Estimates, from a fitted model

# ML-estimated average atomic volume [Å³]; ML-estimated enthalpy of formation [eV/atom]
PuTe2 (plutonium ditelluride) (No. 227) 29.0, -1.2
ThGe2 22.9, -0.62
RbU2O4F5 17.02, -3.4
U2Br2O9 (Pc) 16.92, -2.0
Th4Fe4Si7 17.51, -0.69
K4U5MnO18 15.44, -3.0
Pu2Se4S2Br2O17 15.74, -1.7
Th0.16La3.84Mg7Ge6 23.7, -0.64
NaUF2S2O9 14.55, -2.3
UGaS3 22.3, -1.4